Machine-learning estimates for known or invented materials

When the (221) surface of Mn3Fe2Si3 [Pn-3m] is calculated with ML-r²SCAN, the surface energy is 1.88 J m⁻².
When a Hf<sub>2</sub>Pd contact to AlP(001) is calculated with ML-r2SCAN with HSE06 band edges (remark: this method failed a lab check), the n-type barrier height is 0.44 eV.
We ran ML-r2SCAN+rVV10 on non-crystalline 48ZnO·45SnO<sub>2</sub>·7TiO<sub>2</sub> (remark: a learned potential made the glass) and found that its ρ is 6.09 g/cm3.
We ran ML-r2SCAN+rVV10 on non-crystalline Ta<sub>36</sub>Ge<sub>8</sub>Se<sub>35</sub>S<sub>21</sub> (remark: a learned potential made the glass) and found that its ρ is 8.16 g/cm3.
When InPt on an a-HfO<sub>2</sub> substrate is calculated with ML-r²SCAN (remark: a learned potential made the glass; this method failed a lab check), the effective gate work function φ<sub>m</sub>,eff is 4.19 eV.
We ran ML-HSE06+SOC on the ZnSe<sub>0.6875</sub>S<sub>0.3125</sub>/AlP<sub>0.3125</sub>As<sub>0.6875</sub> heterojunction (substrate: Si(001)) (remark: this method failed a lab check) and found that its conduction band offset E<sub>c</sub>(AlAs<sub>0.6875</sub>P<sub>0.3125</sub>) − E<sub>c</sub>(ZnS<sub>0.3125</sub>Se<sub>0.6875</sub>) is -0.10 eV.
When Ag<sub>2</sub>HgSiSe<sub>4</sub> [I-4, no. 82] is calculated with ML-r2SCANh, the ion-clamped dielectric constant is 7.54.
We ran ML-r2SCAN+rVV10 on a cubic YP(100)/rhombohedral Sr<sub>3</sub>P<sub>2</sub>O<sub>8</sub>(0001) stack (remark: this method failed a lab check) and found that its W<sub>sep</sub> is 0.51 J m⁻².